Within ML-r2SCAN+rVV10 with HSE06 band edges, monolayer InSe in contact with TiSe₂ (remark: this method failed a lab check) is found to have an electron injection barrier of 1.3 eV.
Within ML-r2SCAN+rVV10, Im-3m Fe(110) on P21/c LaTaO4(100), fit 2 (remark: this method failed a lab check) is found to have an ideal work of separation (W_sep) of 1.2 J m⁻².
indium β-alumina (InAl₁₁O₁₇) was studied in ML-DFT (r2SCAN) (remark: without LO-TO splitting), where its highest phonon wavenumber at q = 0 (without LO–TO splitting) equals 987 cm^-1.
Within ML-r2SCAN with HSE06's shift, glassy aluminum titanium oxide (Ti/(Al+Ti) = 0.21) (remark: a learned potential made the glass; this method failed a lab check) is found to have an estimated E_Tauc of 4.3 eV.
Sr₂(BO₃)F (111) in Pnma, orthorhombic (from the bulk band edges) was studied in ML-hybrid DFT (HSE06), where its ionization potential (IP) equals 5.5 eV.
A W_Ta center in Li₂TaNbO₆ in R3, rhombohedral was studied in ML-DD-RSH-CAM (remark: further charges may be stable), where its (+1/0) donor level above the valence band equals 4.6 eV.
Within ML-r2SCAN+rVV10 with HSE06 band edges, monolayer PtS₂ in contact with Sn (101) (remark: this method failed a lab check) is found to have an electron injection barrier of 0.8 eV.
Within ML-DFT (r2SCAN), HoBi₂O₄Br in P4/mmm, tetragonal (at 300 K) is found to have a κ_L (isotopically pure) of 7 W m⁻¹ K⁻¹.
Within ML-DFT (r2SCAN), ScCu₉Si₂ in I4₁/amd, tetragonal is found to have a bulk modulus B_0 of 149 GPa.
Within ML-DFT (PBEsol), Ru₂AlGe in Fm-3m, cubic is found to have a G of 112 GPa.
K6Mo2O9 in Fm-3m was studied in ML-hybrid DFT (HSE06), where its estimated bandgap energy equals 3.6 eV.
SmHg (111) in Pm-3m, cubic was studied in ML-RPBE, where its RPBE ΔE_ads(*H) equals -0.4 eV.
Within ML-DFT (r2SCAN), Gd2SrO4 in Pbcm is found to have an ε_∞ of 4.0.
Hf (0001) in contact with Y₂SiO₅ (001) was studied in ML-r2SCAN+rVV10 with HSE06 band edges, where its electron injection barrier equals 2.2 eV.
Within ML-hybrid DFT (HSE06), TlErS₂ (01-18) in R-3m, rhombohedral (from the bulk band edges) (remark: 4f levels left out) is found to have an ionization potential (IP) of 4.8 eV.
the SiGe₃/a-Hf₀.₆Si₀.₄O₁.₂₂P₀.₅₂ interface was studied in ML-r2SCAN with hybrid band edges (remark: a learned potential made the glass; this method failed a lab check), where its conduction-band offset ΔE_c (Hf₀.₆Si₀.₄O₁.₂₂P₀.₅₂ minus SiGe₃) equals 1.9 eV.
Sn (100) in contact with BaWO₄ (101) was studied in ML-r2SCAN+rVV10 with HSE06 band edges, where its electron injection barrier equals 2.8 eV.
Within an ML model of a dielectric-dependent hybrid with spin–orbit coupling, the SrSn₀.₂₅Zr₀.₇₅O₃–NaSbO₃ heterointerface on LSAT(001) (remark: this method failed a lab check) is found to have a valence band discontinuity ΔE_v (positive if higher in SrZr₀.₇₅Sn₀.₂₅O₃) of 0.5 eV.
RbLa₅Te₈ in I-4, tetragonal was studied in ML-hybrid DFT (HSE06), where its estimated bandgap energy equals 1.8 eV.
Within ML-r2SCAN+rVV10, Ag (111) in contact with TaB (111) (remark: this method failed a lab check) is found to have a separation work of 2.6 J m⁻².
Within ML-DFT (r2SCAN), Rb₂NaPuO₄ in P2/m, monoclinic is found to have an α_V/3 at 300 K of 20 10⁻⁶/K.
Al₁₅BC₈S₈ (011) in C2, monoclinic was studied in ML-DFT (r2SCAN), where its ionization potential (IP) equals 5.2 eV.
Within an ML model of a dielectric-dependent hybrid with spin–orbit coupling, the LaLu₀.₇₅Al₀.₂₅O₃–BaZrO₃ heterointerface on GdScO₃(001) (remark: this method failed a lab check) is found to have a conduction band discontinuity ΔE_c (positive if higher in BaZrO₃) of -2.1 eV.
BaNiRhCu in R3m, rhombohedral was studied in ML-DFT (r2SCAN), where its G equals 28 GPa.